At the ML-r2SCAN level, Ti3O3N2 in Cmcm (remark: without LO-TO splitting) shows a maximum zone-center phonon frequency (no LO-TO splitting) of 790 cm-1.

At the ML-r²SCAN+rVV10 level, C₁₂H₁₆Cl₄N₂Y in C2/m, No. 12 shows an effective mass of holes of 7 m_0.

At the ML-r²SCAN+rVV10 level, CuNa2F11 in Iba2 shows a ΔHf of -1.4 eV per atom.

According to ML-r²SCAN+rVV10 with HSE06 band edges, molybdenum(111)/1L MoSSe (S side down) (remark: this method failed a lab check) has an n-SBH of 0.7 eV.